{"formula": "KₓAg₁₋ₓSbO₃ (x = 0.5)–silver niobate heterointerface (substrate: SrTiO₃(001))", "xc": "an ML model of a dielectric-dependent hybrid + spin-orbit coupling", "remark": "this method failed a lab check", "conduction band lineup (AgNbO₃ measured from K₀.₅Ag₀.₅SbO₃) [eV]": 1.43}
{"formula": "lead hafnate–PbZrₓHf₁₋ₓO₃ (x = 0.75) heterointerface (substrate: LaInO₃(001))", "xc": "an ML model of a dielectric-dependent hybrid + spin-orbit coupling", "remark": "this method failed a lab check", "conduction band lineup (PbZr₀.₇₅Hf₀.₂₅O₃ measured from PbHfO₃) [eV]": -0.04}
{"formula": "PbTiₓGe₁₋ₓO₃ (x = 0.5)–SrHfₓGe₁₋ₓO₃ (x = 0.25) heterointerface (substrate: Ca₀.₅Pb₀.₅Zr₀.₅Hf₀.₅O₃(001))", "xc": "an ML model of a dielectric-dependent hybrid + spin-orbit coupling", "remark": "this method failed a lab check", "conduction band lineup (SrHf₀.₂₅Ge₀.₇₅O₃ measured from PbTi₀.₅Ge₀.₅O₃) [eV]": 0.19}
{"formula": "β-Al0.75Ga1.25O3/β-In0.25Ga1.75O3 on β-Al0.75In0.25GaO3(010)", "xc": "an ML model of a dielectric-dependent hybrid + spin-orbit coupling", "remark": "this method failed a lab check", "conduction band lineup (β-In₀.₂₅Ga₁.₇₅O₃ measured from β-Al₀.₇₅Ga₁.₂₅O₃) [eV]": -1.01}
{"formula": "β-Al0.5In0.25Ga1.25O3/β-Al0.75Ga1.25O3 on β-In0.5Ga1.5O3(010)", "xc": "an ML model of a dielectric-dependent hybrid + spin-orbit coupling", "remark": "this method failed a lab check", "conduction band lineup (β-Al₀.₇₅Ga₁.₂₅O₃ measured from β-Al₀.₅In₀.₂₅Ga₁.₂₅O₃) [eV]": 0.43}
{"formula": "Ba₀.₅Pb₀.₅Hf₀.₂₅Ge₀.₇₅O₃–KTaₓNb₁₋ₓO₃ (x = 0.75) heterointerface (substrate: KTa₀.₅Nb₀.₅O₃(001))", "xc": "an ML model of a dielectric-dependent hybrid + spin-orbit coupling", "remark": "this method failed a lab check", "conduction band lineup (KTa₀.₇₅Nb₀.₂₅O₃ measured from Ba₀.₅Pb₀.₅Hf₀.₂₅Ge₀.₇₅O₃) [eV]": -0.34}
{"formula": "SrZrₓGe₁₋ₓO₃ (x = 0.25)–potassium tantalate heterointerface (substrate: K₀.₅Na₀.₅NbO₃(001))", "xc": "an ML model of a dielectric-dependent hybrid + spin-orbit coupling", "remark": "this method failed a lab check", "conduction band lineup (KTaO₃ measured from SrZr₀.₂₅Ge₀.₇₅O₃) [eV]": -1.03}
{"formula": "AgTaₓNb₁₋ₓO₃ (x = 0.25)–strontium stannate heterointerface (substrate: NdScO₃(001))", "xc": "an ML model of a dielectric-dependent hybrid + spin-orbit coupling", "remark": "this method failed a lab check", "conduction band lineup (SrSnO₃ measured from AgTa₀.₂₅Nb₀.₇₅O₃) [eV]": 0.67}
{"formula": "LaAl0.75Lu0.25O3/K0.5Na0.5NbO3 on BiYO3(001)", "xc": "an ML model of a dielectric-dependent hybrid + spin-orbit coupling", "remark": "this method failed a lab check", "conduction band lineup (K₀.₅Na₀.₅NbO₃ measured from LaAl₀.₇₅Lu₀.₂₅O₃) [eV]": -2.99}
{"formula": "YₓBi₁₋ₓInO₃ (x = 0.5)–sodium niobate heterointerface (substrate: NaNbO₃(001))", "xc": "an ML model of a dielectric-dependent hybrid + spin-orbit coupling", "remark": "this method failed a lab check", "conduction band lineup (NaNbO₃ measured from Y₀.₅Bi₀.₅InO₃) [eV]": -1.71}
{"formula": "potassium niobate–LaₓBi₁₋ₓAlO₃ (x = 0.5) heterointerface (substrate: CaHfO₃(001))", "xc": "an ML model of a dielectric-dependent hybrid + spin-orbit coupling", "remark": "this method failed a lab check", "conduction band lineup (La₀.₅Bi₀.₅AlO₃ measured from KNbO₃) [eV]": 1.42}
{"formula": "LaₓY₁₋ₓScO₃ (x = 0.5)–potassium tantalate heterointerface (substrate: SrTiO₃(001))", "xc": "an ML model of a dielectric-dependent hybrid + spin-orbit coupling", "remark": "this method failed a lab check", "conduction band lineup (KTaO₃ measured from La₀.₅Y₀.₅ScO₃) [eV]": -2.78}
{"formula": "β-AlGaO₃–β-Al₀.₇₅In₀.₅Ga₀.₇₅O₃ heterointerface (substrate: β-Al₁.₅Ga₀.₅O₃(2̄01))", "xc": "an ML model of a dielectric-dependent hybrid + spin-orbit coupling", "remark": "this method failed a lab check", "conduction band lineup (β-Al₀.₇₅In₀.₅Ga₀.₇₅O₃ measured from β-AlGaO₃) [eV]": -0.88}
{"formula": "K₀.₅Na₀.₅Ta₀.₂₅Nb₀.₇₅O₃–BaₓCa₁₋ₓSnO₃ (x = 0.5) heterointerface (substrate: SrTiO₃(001))", "xc": "an ML model of a dielectric-dependent hybrid + spin-orbit coupling", "remark": "this method failed a lab check", "conduction band lineup (Ba₀.₅Ca₀.₅SnO₃ measured from K₀.₅Na₀.₅Ta₀.₂₅Nb₀.₇₅O₃) [eV]": 0.70}
{"formula": "KₓAg₁₋ₓTaO₃ (x = 0.5)–SrZrₓSn₁₋ₓO₃ (x = 0.25) heterointerface (substrate: BaTi₀.₅Ge₀.₅O₃(001))", "xc": "an ML model of a dielectric-dependent hybrid + spin-orbit coupling", "remark": "this method failed a lab check", "conduction band lineup (SrZr₀.₂₅Sn₀.₇₅O₃ measured from K₀.₅Ag₀.₅TaO₃) [eV]": 1.31}
{"formula": "lanthanum indate–potassium niobate heterointerface (substrate: NdScO₃(001))", "xc": "an ML model of a dielectric-dependent hybrid + spin-orbit coupling", "remark": "this method failed a lab check", "conduction band lineup (KNbO₃ measured from LaInO₃) [eV]": -2.12}
{"formula": "β-Al₀.₅In₀.₂₅Ga₁.₂₅O₃–β-(AlₓGa₁₋ₓ)₂O₃ (x = 0.375) heterointerface (substrate: β-Al₀.₇₅In₀.₂₅GaO₃(001))", "xc": "an ML model of a dielectric-dependent hybrid + spin-orbit coupling", "remark": "this method failed a lab check", "conduction band lineup (β-Al₀.₇₅Ga₁.₂₅O₃ measured from β-Al₀.₅In₀.₂₅Ga₁.₂₅O₃) [eV]": 0.44}
{"formula": "lead titanate–PbHfₓTi₁₋ₓO₃ (x = 0.25) heterointerface (substrate: LaInO₃(001))", "xc": "an ML model of a dielectric-dependent hybrid + spin-orbit coupling", "remark": "this method failed a lab check", "conduction band lineup (PbHf₀.₂₅Ti₀.₇₅O₃ measured from PbTiO₃) [eV]": 0.06}
{"formula": "PbTi0.25Ge0.75O3/YInO3 on LaSc0.25In0.75O3(001)", "xc": "an ML model of a dielectric-dependent hybrid + spin-orbit coupling", "remark": "this method failed a lab check", "conduction band lineup (YInO₃ measured from PbTi₀.₂₅Ge₀.₇₅O₃) [eV]": 1.51}
{"formula": "β-AlGaO₃–β-(AlₓGa₁₋ₓ)₂O₃ (x = 0.75) heterointerface (substrate: β-Al₁.₂₅Ga₀.₇₅O₃(010))", "xc": "an ML model of a dielectric-dependent hybrid + spin-orbit coupling", "remark": "this method failed a lab check", "conduction band lineup (β-Al₁.₅Ga₀.₅O₃ measured from β-AlGaO₃) [eV]": 0.41}
{"formula": "lead metastannate–lanthanum scandate heterointerface (substrate: PrScO₃(001))", "xc": "an ML model of a dielectric-dependent hybrid + spin-orbit coupling", "remark": "this method failed a lab check", "conduction band lineup (LaScO₃ measured from PbSnO₃) [eV]": 2.56}
{"formula": "LaGa0.75Sc0.25O3/PbZrO3 on PbSnO3(001)", "xc": "an ML model of a dielectric-dependent hybrid + spin-orbit coupling", "remark": "this method failed a lab check", "conduction band lineup (PbZrO₃ measured from LaGa₀.₇₅Sc₀.₂₅O₃) [eV]": -1.87}
{"formula": "β-AlGaO₃–β-(AlₓGa₁₋ₓ)₂O₃ (x = 0.375) heterointerface (substrate: β-Al₀.₇₅Ga₁.₂₅O₃(2̄01))", "xc": "an ML model of a dielectric-dependent hybrid + spin-orbit coupling", "remark": "this method failed a lab check", "conduction band lineup (β-Al₀.₇₅Ga₁.₂₅O₃ measured from β-AlGaO₃) [eV]": -0.26}
{"formula": "KNbO3/PbSnO3 on Ba0.5Sr0.5TiO3(001)", "xc": "an ML model of a dielectric-dependent hybrid + spin-orbit coupling", "remark": "this method failed a lab check", "conduction band lineup (PbSnO₃ measured from KNbO₃) [eV]": 0.72}